Estimates for ideal, clean interfaces

| compound | theory | remark | work of separation [J/m2] |
|---|---|---|---|
| Li (110)/IrO2 (110) (rutile structure) interface | ML-predicted r2SCAN+rVV10 | this method has passed no lab check, and failed one on pairs that react | 3.49 |
| face-centered cubic Al (111)/hexagonal MnAs (10-11) | ML-predicted r2SCAN+rVV10 | - | 1.83 |
| trigonal Cs2PtC2 (10-10)/trigonal Sm2O2S (01-11) | ML-predicted r2SCAN+rVV10 | - | 0.22 |
| C2/m NbSb2(001) on Fd-3m MgAl2O4(111) | ML-predicted r2SCAN+rVV10 | this method failed a lab check: work of separation | 2.26 |
| tetragonal Cu2HgSiTe4 (110)/half-Heusler NbFeSb (110) | ML-predicted r2SCAN+rVV10 | - | 1.88 |
| α-Co2Si (001)/cubic K2SnCl6 (110) | ML-predicted r2SCAN+rVV10 | this method failed a lab check: work of separation | 0.95 |
| face-centered cubic Au (100)/tetragonal Ir3Si (001) | ML-predicted r2SCAN+rVV10 | - | 3.29 |
| CaCu5-type ThIr5 (10-10)/orthorhombic ScSi (010) | ML-predicted r2SCAN+rVV10 | - | 3.89 |
| Fm-3m Rb2S(110) on F-43m ZnS(110) | ML-predicted r2SCAN+rVV10 | - | 0.68 |
| Ca(001) on TaSi2(0001) (C40 structure) | ML-predicted r2SCAN+rVV10 | this method has passed no lab check, and failed one on pairs that react | 1.99 |
| cubic TiRu (110)/tetragonal VNi3 (101) | ML-predicted r2SCAN+rVV10 | - | 4.93 |
| I4/mcm Mo5Si3(101) on I4/mmm NbPd3(112) | ML-predicted r2SCAN+rVV10 | - | 4.18 |
| hexagonal VP (10-10)/tetragonal CrO2 (100) | ML-predicted r2SCAN+rVV10 | - | 1.65 |
| Fm-3m Ag(100) on Im-3m W(110) | ML-predicted r2SCAN+rVV10 | - | 3.1 |
| hexagonal BaAg5 (10-10)/orthorhombic PbO (100) | ML-predicted r2SCAN+rVV10 | this method failed a lab check: work of separation | 0.56 |
| trigonal Ni2In3 (10-10)/face-centered cubic Pd (100) | ML-predicted r2SCAN+rVV10 | - | 3.59 |
| tetragonal Ir3Si (001)/tetragonal BaO2 (110) | ML-predicted r2SCAN+rVV10 | this method failed a lab check: work of separation | 1.13 |
| cubic Si (100)/cubic CeO2 (111) | ML-predicted r2SCAN+rVV10 | - | 1.87 |
| W5Si3-type V5Si3 (100)/cubic LaS (100) | ML-predicted r2SCAN+rVV10 | - | 2.17 |
| cubic TiRu (110)/orthorhombic CaAg (111) | ML-predicted r2SCAN+rVV10 | - | 2.38 |
| cubic FeCo (110)/cubic BAs (110) | ML-predicted r2SCAN+rVV10 | this method failed a lab check: work of separation | 2.99 |
| hexagonal MoC (11-20)/Fe2P-type Pd2Si (0001) | ML-predicted r2SCAN+rVV10 | - | 3.45 |
| P63/mmc Tm(0001) on F-43m BeS(111)B | ML-predicted r2SCAN+rVV10 | this method failed a lab check: work of separation | 2.09 |
| tetragonal TiAl (101)/ε-GaSe (0001) | ML-predicted r2SCAN+rVV10 | this method failed a lab check: work of separation | 0.66 |